Rough figures, taken from calculations and perturbed at random.

In approximate HSE06 hybrid DFT, the migration barrier (within the (0 0 1) plane) associated with diffusion of O-site N via O vacancies in La₂O₃ (P-3m1, hexagonal, q=+1) is 0.37 eV.
What does approximate r2SCAN meta-GGA give for the energy relative to the main interface site (as an interstitial, in the interior of Ge) of Br_i at the GaAs/Ge(001) heterointerface (impurity sheet density 1.55×10¹⁴ cm⁻²) (remark: another sort of site lies lower)? about 0.01 eV.
For R-3 MgPdF6(0001) on P4/mmm Ca3BN3(110), the approximate r²SCAN+rVV10 with HSE06 band edges conduction offset (film less substrate) is 0.4 eV.
If you need the binding energy (positive if they attract) (F_O(+1) + H_i(+1) → F_O–H_i(+2)) for the (F_{O}–Hᵢ) defect complex in ZnGaInO₄ (P2/m, chemically ordered alloy), approximate HSE06 hybrid DFT gives about 0.20 eV.
Estimated binding energy (positive if they attract) (between neutral defects) for the (V_{O}–Hᵢ) defect complex in anatase TiO₂ (I4₁/amd) (remark: the atom fills the vacancy) (approximate HSE06 hybrid DFT): about 1.08 eV.
If you need the transition level above valence band (+3/+1) for the (S_{O}–Gaᵢ) defect complex in β-Ga₂O₃ (C2/m) (remark: S_O–Ga_i(+3) may not be converged), approximate PBE0 gives 3.6 eV.
Going by approximate HSE06 hybrid DFT, the transition level below conduction band (0/-1) for the (Y_{Hf}–Zr_{Hf}) defect complex in HfO₂ (Pca2₁) should be 5.59 eV.
For a system consisting of β-Al0.25Ga1.75O3/β-Al1.25In0.5Ga0.25O3 on β-Al1.25In0.5Ga0.25O3(001), the approximate dielectric-dependent hybrid+SOC electron barrier from the first layer into the second is 0.0 eV.
If you need the transition level below conduction band (+3/+2) for the (Nb_{Zr}–V_{O}) defect complex in monoclinic ZrO₂, approximate HSE06 hybrid DFT gives 2.38 eV.
In this work, the hole barrier for AlB2-type ThNi₂(10-11) deposited on SiC(110) [F-43m] (remark: this method failed a lab check: a barrier's change between two metals on one substrate) at the approximate r²SCAN+rVV10 with HSE06 band edges level is about 1.24 eV.
